Estimated by a model fitted to DFT

formula; method; remark; work of separation W_sep [J m-2]
tetragonal tin dioxide (100)/orthorhombic potassium peroxide (110) interface; ML-predicted r2SCAN+rVV10; -; 0.97
cubic TiW(100) [bcc (100)]/rhombohedral germanium telluride (112̄0) interface; ML-predicted r2SCAN+rVV10; this method failed a lab check: work of separation; 2.97
tantalum nitride (101̄1) [P6̄2m]/cubic Laves phase YRh₂(110) interface; ML-predicted r2SCAN+rVV10; -; 3.24
P63/mmc Cr2AlC(10-10) on Cmcm ScGe(001); ML-predicted r2SCAN+rVV10; -; 1.79
Fm-3m Au(110) on P4/nmm LaCuOSe(100); ML-predicted r2SCAN+rVV10; this method failed a lab check: work of separation; 1.25
Fm-3m PbTe(100) on Pa-3 MgSe2(100); ML-predicted r2SCAN+rVV10; -; 0.66
tetragonal Hf₅Te₄(110)/D03 LaMg₃(100) interface; ML-predicted r2SCAN+rVV10; -; 1.24
I4/mmm Ba3In2O6(001) on P63mc CdS(10-10); ML-predicted r2SCAN+rVV10; -; 0.72
Cmcm BaPd(111) on R-3m Ca2PI(10-14); ML-predicted r2SCAN+rVV10; this method failed a lab check: work of separation; 0.65
cubic yttrium hexaboride (111)/hexagonal niobium diselenide (0001) interface; ML-predicted r2SCAN+rVV10; -; 0.91
cubic MgAu(110)/rutile-type iridium oxide (110) interface; ML-predicted r2SCAN+rVV10; -; 2.85
body-centered cubic tungsten(110)/cubic aluminum phosphide (110) interface; ML-predicted r2SCAN+rVV10; this method failed a lab check: work of separation; 2.94